{"formula": "amorphous boron titanium hafnium oxide (B₀.₄₃Ti₀.₃₄Hf₀.₂₃O₁.₇₈₅)", "xc": "ML-r²SCAN+rVV10", "remark": "a learned potential made the glass", "Young's modulus (Y) [GPa]": 92}